Properties predicted by machine learning for real and hypothetical materials (not simulated directly)

With ML-r²SCAN, we obtain for Ag3V in contact with a-HfO2 (remark: a learned potential made the glass; this method failed a lab check) an eWF of 4.0 eV. With ML-r²SCAN, we obtain for CMo on amorphous ZrO2 (remark: a learned potential made the glass; this method failed a lab check) an eWF of 4.1 eV. Calculations on Tc3Ti in contact with a-Al2O3 with ML-r²SCAN (remark: a learned potential made the glass; this method failed a lab check) yield an eWF of 4.1 eV. Calculations on Ni3Ta on amorphous ZrO2 with 2 O/nm² between them with ML-r²SCAN (remark: a learned potential made the glass; this method failed a lab check) yield an eWF of 4.2 eV. With ML-r²SCAN, we obtain for CoPt on amorphous HfO2 (remark: a learned potential made the glass; this method failed a lab check) an eWF of 4.8 eV. With ML-r²SCAN, we obtain for OsW on amorphous Al2O3 (remark: a learned potential made the glass; this method failed a lab check) an eWF of 4.3 eV. Calculations on Al3V on amorphous SiO2 with ML-r²SCAN (remark: a learned potential made the glass; this method failed a lab check) yield an eWF of 4.0 eV. With ML-r²SCAN, we obtain for crystalline Ru3Sc in contact with a-SiO2 (remark: a learned potential made the glass; this method failed a lab check) an eWF of 3.9 eV. Calculations on Ca3Zn on amorphous HfO2 with ML-r²SCAN (remark: a learned potential made the glass; this method failed a lab check) yield an eWF of 3.2 eV. With ML-r²SCAN, we obtain for PdZr in contact with a-Al2O3, with 7 interfacial O atoms per nm² (remark: a learned potential made the glass; this method failed a lab check) an eWF of 4.1 eV. With ML-r²SCAN, we obtain for largely disordered LaW in contact with a-Al2O3 (remark: a learned potential made the glass; this method failed a lab check) an eWF of 3.2 eV. Calculations on Mo3Nb in contact with a-SiO2 with ML-r²SCAN (remark: a learned potential made the glass; this method failed a lab check) yield an eWF of 4.0 eV. Calculations on ZnW in contact with a-ZrO2 with ML-r²SCAN (remark: a learned potential made the glass; this method failed a lab check) yield an eWF of 3.9 eV. With ML-r²SCAN, we obtain for Sc3Mo in contact with a-SiO2 (remark: a learned potential made the glass; this method failed a lab check) an eWF of 3.3 eV. With ML-r²SCAN, we obtain for crystalline WAlC2 in contact with a-SiO2 (remark: a learned potential made the glass; this method failed a lab check) an eWF of 4.1 eV. With ML-r²SCAN, we obtain for crystalline ScV on amorphous Al2O3 with 2 O/nm² between them (remark: a learned potential made the glass; this method failed a lab check) an eWF of 3.3 eV.